formula, symmetry, theory, remark, result
Cs2Cu2NpTe4, C2/m, ML-r²SCAN+rVV10, -, effective mass of electrons 3 m₀
Rb2Ge2O5, Pbcn, ML-DFT (r2SCAN), without LO-TO splitting, highest Γ-point phonon frequency 914 cm-1